Compound & Space group & Functional & Reflectance (450 nm) [%] \\
\hline
Sr$_4$Zn$_5$Ga$_2$Cu$_8$ & I4/mmm & ML-r²SCAN & 60 \\
LaTa$_2$SiC & P4mm & ML-r²SCAN & 46 \\
La4Rh3Bi8 & P-4m2 & ML-r²SCAN+rVV10 & 44 \\
Sc$_3$RuGa$_2$ & P4/mmm & ML-r²SCAN & 51 \\
Y4Ga13Cu2Pd2 & P-3 & ML-r²SCAN & 60 \\
Si$_6$Ga$_5$Al & C2/m & ML-r²SCAN & 53 \\
La2Co4Ge3Cu & P-4m2 & ML-r²SCAN & 45 \\
ordered Ba$_{0.5}$Sr$_{0.5}$In$_{0.5}$Ga$_{0.5}$ & Amm2 & ML-r²SCAN & 44 \\
ScMn$_2$H$_4$ & Immm & ML-r²SCAN & 43 \\
Ca$_7$MgZn$_2$ & I4/mmm & ML-r²SCAN & 60 \\
GdNi2As2 & I4/mmm & ML-r²SCAN & 44 \\
Sc$_2$MgIr$_2$ & P4/mbm & ML-r²SCAN & 51 \\
Ti6Mn7Ga16 & Fm-3m & ML-r²SCAN & 48 \\
Mg$_3$Sn$_2$Ge$_{12}$Rh & Cmcm & ML-r²SCAN & 57 \\
Ti$_3$Se$_3$S & P6$_3$/m & ML-r²SCAN & 32 \\
PdIr$_9$Zn$_2$ & P4/mmm & ML-r²SCAN & 71 \\
YScNbAl$_4$ & P4/mmm & ML-r²SCAN & 50 \\
Sc$_6$AuP$_2$S$_3$ & C2/m & ML-r²SCAN & 31 \\
Ti$_3$Pd$_4$In$_4$ & Immm & ML-r²SCAN & 51 \\
Zr$_7$TaZn$_2$Ni$_2$ & Fmmm & ML-r²SCAN & 54 \\
La$_3$SiCl$_3$ & I4$_1$32 & ML-r²SCAN+rVV10 & 24 \\
MgNb$_2$Ni$_3$ & P4/mmm & ML-r²SCAN & 51 \\
LaY$_7$Pt$_8$ & Cmcm & ML-r²SCAN & 45 \\
CaAuGa$_3$ & I4mm & ML-r²SCAN & 56 \\
Sr$_3$Mg$_4$Pt$_4$ & Immm & ML-r²SCAN & 47 \\
Li2CuBi & F-43m & ML-r²SCAN & 47 \\
Al$_{12}$Sn$_6$B$_5$Pt$_{15}$ & R-3m & ML-r²SCAN & 49 \\
Sr$_2$Cr$_{12}$Sn & P6$_3$/mcm & ML-r²SCAN & 47 \\
CuScAs₂ & P4/nmm, no. 129 & ML-r²SCAN & 49 \\
Ta$_3$Ru$_8$Sn$_5$ & C2/m & ML-r²SCAN & 53 \\
Ba2IrN2 & I4/mmm & ML-r²SCAN & 28 \\
Pd4Ag2Zn3 & C2/m & ML-r²SCAN & 52 \\